Calculated results with some random noise added

approximate HSE06 run on ferroelectric orthorhombic HfO2, Sr substituting for Hf and La at a site normally held by Hf on neighbouring sites (remark: the host may rearrange around La_Hf–Sr_Hf(0)) finished: reaction energy gain for La_Hf(0) + Sr_Hf(0) → La_Hf–Sr_Hf(0) = 0.41 eV
approximate HSE06 run on 4H-SiC, Sc occupying one Si site with B substituting for C as its nearest neighbour (remark: B_C–Sc_Si(+3) can rearrange into a lower defect; B_C–Sc_Si(+3) has rearranged away from the named sites; B_C–Sc_Si can rearrange into a lower defect) finished: (+3/0) level measured from the valence band maximum = 0.43 eV